Estimated by a model fitted to DFT

{"compound": "I4/mmm TaNi2(001) on top of Pm-3m CsHgF3(100)", "method": "surrogate r²SCAN+rVV10", "remark": "this method failed a lab check: work of separation", "interface separation energy [J m-2]": 2.7}
{"compound": "I4/mmm TiH2(101) on top of I4/mmm Pa(110)", "method": "surrogate r²SCAN+rVV10", "interface separation energy [J m-2]": 2.4}
{"compound": "P-3m1 Sb2Te(0001) on top of P42/mnm TaO2(110)", "method": "surrogate r²SCAN+rVV10", "interface separation energy [J m-2]": 0.66}
{"compound": "Fd-3m TiW(111) [bcc (111)] on P63/mcm Ti5Si3(0001)", "method": "surrogate r²SCAN+rVV10", "interface separation energy [J m-2]": 5.13}
{"compound": "P63/mmc Re(10-10) on Cmcm ZrSi(010)", "method": "surrogate r²SCAN+rVV10", "interface separation energy [J m-2]": 4.59}
{"compound": "F-43m ZnS(111)B on top of P-3m1 Tm2O2S(0001)", "method": "surrogate r²SCAN+rVV10", "interface separation energy [J m-2]": 0.48}
{"compound": "P6222 CrSi2(10-10) on top of I4/mmm Ba3In2O6(001)", "method": "surrogate r²SCAN+rVV10", "interface separation energy [J m-2]": 2.08}
{"compound": "Fm-3m ErSb(100) on P63/mmc AuSn(10-10)", "method": "surrogate r²SCAN+rVV10", "interface separation energy [J m-2]": 1.03}
{"compound": "Im-3m Cr(100) on Fm-3m ThP(100)", "method": "surrogate r²SCAN+rVV10", "interface separation energy [J m-2]": 2.31}
{"compound": "Fd-3m YIr2(100) on top of P63/mmc Ti2GaN(0001)", "method": "surrogate r²SCAN+rVV10", "interface separation energy [J m-2]": 4.92}
{"compound": "P63/mmc ScTe(10-11) on top of Pm-3m LiTl(110)", "method": "surrogate r²SCAN+rVV10", "interface separation energy [J m-2]": 1.04}
{"compound": "Fd-3m PrPt2(100) on top of Fm-3m LiH(100)", "method": "surrogate r²SCAN+rVV10", "remark": "this method failed a lab check: work of separation", "interface separation energy [J m-2]": 1.44}
{"compound": "I4/mcm CuAl2(101) on Pnma Co2Si(001)", "method": "surrogate r²SCAN+rVV10", "interface separation energy [J m-2]": 3.75}
{"compound": "F-43m NiMnSb(110) on top of Pm-3m YB6(110)", "method": "surrogate r²SCAN+rVV10", "interface separation energy [J m-2]": 2.73}
{"compound": "Pm-3m Ti3AlC(100) on top of Fddd Ag2SO4(001)", "method": "surrogate r²SCAN+rVV10", "remark": "this method failed a lab check: work of separation", "interface separation energy [J m-2]": 2.32}
{"compound": "P4mm BaTiO3(100) on P4/nmm PrOI(001)", "method": "surrogate r²SCAN+rVV10", "interface separation energy [J m-2]": 0.4}
{"compound": "Cmcm LaRh(010) on top of I-4 ZnIn2Te4(100)", "method": "surrogate r²SCAN+rVV10", "remark": "this method failed a lab check: work of separation", "interface separation energy [J m-2]": 1.28}
{"compound": "Mo2N(001) with a Zn(0001) overlayer", "method": "surrogate r²SCAN+rVV10", "remark": "this method has passed no lab check, and failed one on pairs that react", "work of interfacial separation per unit area [J m-2]": 2.27}
{"compound": "Ni(001) on MoSi2(001) (molybdenum disilicide structure)", "method": "surrogate r²SCAN+rVV10", "remark": "this method has passed no lab check, and failed one on pairs that react", "work of interfacial separation per unit area [J m-2]": 4.94}
{"compound": "P6/mmm YCu5(10-10) on top of Fm-3m Au(100)", "method": "surrogate r²SCAN+rVV10", "interface separation energy [J m-2]": 3.17}
{"compound": "Im-3m Li(110) on top of P63/mmc Hf(10-10)", "method": "surrogate r²SCAN+rVV10", "interface separation energy [J m-2]": 1.79}
{"compound": "Im-3m Na(111) on P63/mmc AgCoO2(0001)", "method": "surrogate r²SCAN+rVV10", "remark": "this method failed a lab check: work of separation", "interface separation energy [J m-2]": 3.02}
{"compound": "Im-3m Cs(111) on top of Pm-3m SmRh(111)", "method": "surrogate r²SCAN+rVV10", "interface separation energy [J m-2]": 0.95}
{"compound": "Cmcm BaPdS2(010) on top of Pnma Ca3AsN(110)", "method": "surrogate r²SCAN+rVV10", "interface separation energy [J m-2]": 0.91}